Machine-learning estimates, not calculations

Within estimated r²SCAN+rVV10, I4/mcm V5Si3(100) on P-6m2 NbN(10-10) is found to have a work of separation of 3.9 J/m². Within estimated r²SCAN+rVV10, ZrNi3(10-10) on top of IrO2(100) is found to have a work of separation of 4.6 J/m². Within estimated r²SCAN+rVV10, TaAs(103) on top of Ir(110) is found to have a work of separation of 3.9 J/m². Within estimated r²SCAN+rVV10, RuO2(100) on top of YNi2(110) is found to have a work of separation of 4.2 J/m². ZrTe3(10-1) on top of TlBiS2(0001) was studied in estimated r²SCAN+rVV10 (remark: this method failed a lab check: work of separation), where its work of separation equals 0.3 J/m². Within estimated r²SCAN+rVV10, ScAl3(110) on top of BiFeO3(11-20) (remark: this method failed a lab check: work of separation) is found to have a work of separation of 3.3 J/m². Within estimated r²SCAN+rVV10, P63/mmc Hf(0001) on P4/mbm Nb3B2(111) is found to have a work of separation of 4.7 J/m². Within estimated r²SCAN+rVV10, Ru(10-10) on top of Ta3N5(001) (remark: this method failed a lab check: work of separation) is found to have a work of separation of 2.8 J/m². Mo2N(100) on top of AlInAs2(001) [zincblende (100)] was studied in estimated r²SCAN+rVV10 (remark: this method failed a lab check: work of separation), where its work of separation equals 1.7 J/m². Pm-3m FeCo(110) on C2/m Nb2Se(100) was studied in estimated r²SCAN+rVV10, where its work of separation equals 3 J/m². Cmmm Nb5B6(010) on P4/n SrBr2(001) was studied in estimated r²SCAN+rVV10 (remark: this method failed a lab check: work of separation), where its work of separation equals 0.9 J/m². InF3(10-14) on top of Cu2ZnSnS4(001) was studied in estimated r²SCAN+rVV10, where its work of separation equals 1 J/m².